Neural-network predictions (not first-principles results).

Calculations on RuS₂(100) on top of Y₂Ti₂O₇(110) with ML-r²SCAN+rVV10 yield a dipole-induced potential shift at the interface of 0.80 eV.